Estimated by a model fitted to DFT

## SiGe, ordered as zinc blende (the real alloy is random), Mg on the Ge sublattice as a nearest neighbour of In substituting for Ge
ML-estimated HSE06 results
remark: shallow levels aren't counted
position of the -1/-3 level above the VBM: 0.71 eV

## Cu2O (space group Pn-3m), W on Cu's site next to interstitial Cr
surrogate HSE06 results
remark: shallow levels aren't counted
+2/+1 ionization level above the VBM: 0.46 eV

## 4H-SiC, first-neighbour pair formed by Cl at an interstitial site and one B atom in place of a host Si atom
ML-estimated HSE06 results
remark: shallow levels aren't counted
thermodynamic +1/0 level above the valence band: 0.03 eV

## rutile SnO2, silicon atom occupying a tin site next to interstitial copper
surrogate HSE06 results
remark: shallow levels aren't counted
+2/+1 charge-state transition energy above the VBM: 1.71 eV

## wurtzite ZnO, nearest-neighbour configuration of F substituting for O and a single Cu interstitial
ML-estimated HSE06 results
remark: shallow levels aren't counted
(+3/+2) level measured from the valence band maximum: 0.36 eV

## rutile TiO2, As substituting for Ti directly beside Cl at a site normally held by O
ML-estimated HSE06 results
remark: shallow levels aren't counted
thermodynamic charge transition level (+2/0) from the valence band: 2.75 eV

## α-quartz SiO2, 1NN complex of an extra Na atom between lattice sites with the O monovacancy
ML-predicted HSE06 results
remark: shallow levels aren't counted
+1/0 charge-state transition energy above the VBM: 6.03 eV

## monoclinic HfO2 (space group P21/c), Lu_Hf-N_i complex
surrogate HSE06 results
remark: shallow levels aren't counted
0/-1 ionization level above the VBM: 2.83 eV